Estimates, from a fitted model

Each compound, then its ML-estimated band-gap energy [eV]
potassium indium antimonide KInSb₄ is 0.58
FeOsSe3 is 0.55
C₂Cl₂CoN₂ is 3.72
cesium bismuth telluride CsBi₃Te₅ is 0.16
barium magnesium zinc nitride BaMgZnN₂ is 2.05
terbium manganese magnesium oxide TbMn₀.₈₅Mg₀.₁₅O₃ is 1.46
AuRbSe₂ is 1.40
samarium iron chromium oxide Sm₀.₉₈Fe₀.₉₅Cr₀.₀₅O₃ is 2.05
aluminum gold selenide AlAuSe₂ is 2.14
lithium indium oxide Li₅InO₄ is 4.83
Na₂HfF₂Se₁.₇S₀.₃O₆ is 4.90
cesium potassium lutetium sulfide Cs₀.₉K₀.₁LuS₂ is 3.83
sodium copper sulfide NaCuS (space group P4/nmm) is 1.90
PtSe₀.₁S₁.₉ is 0.89
BaSiRuO6 is 1.47
Ca₃Cu₂O₅Sc₂Se₂ (space group I4/mmm) is 2.93